Estimated by a model fitted to DFT

ML-estimated HSE06 gives yttrium on the aluminum site next to interstitial chlorine in theta-Al2O3 [C2/m] (remark: shallow levels aren't counted) a 0/-1 level below the conduction band minimum of 2.7 eV.
ML-HSE06 predicts that a Mn interstitial next to interstitial Ni in monoclinic ZrO2 (remark: shallow levels aren't counted) has an energy of the +1/0 transition below the conduction band bottom of 1.66 eV.
ML-predicted HSE06 predicts that one Mo atom in place of a host Ga atom and a single Ga vacancy side by side in beta-Ga2O3 [C2/m] (remark: shallow levels aren't counted) has a transition level below conduction band (+2/+1) of 3.23 eV.
ML-predicted HSE06 gives a single Li atom replacing C paired with the C interstitial at nearest-neighbour distance in C [Fd-3m] (remark: shallow levels aren't counted) a transition level below conduction band (+1/0) of 2.55 eV.
ML-HSE06 predicts that Be at a site normally held by Y immediately neighbouring Sc on the Y sublattice in cubic Y2O3 [Ia-3] (remark: shallow levels aren't counted) has a ε(0/-1) measured down from the conduction band edge of 4.36 eV.
ML-estimated HSE06 gives Mg occupying one Ga site with the W_Ga substitutional defect as its nearest neighbour in cubic GaP (remark: shallow levels aren't counted) an energy of the 0/-1 transition below the conduction band bottom of 0.47 eV.
ML-HSE06 gives F occupying one O site in the first coordination shell of Sr substituting for Cu in cuprite Cu2O (remark: shallow levels aren't counted) a +2/+1 thermodynamic level below the CBM of 1.77 eV.
surrogate HSE06 gives a complex of substitutional silver on the hafnium sublattice and arsenic on the oxygen site in polar orthorhombic HfO2 (remark: shallow levels aren't counted) a 0/-2 transition level relative to the CBM (downward) of 3.17 eV.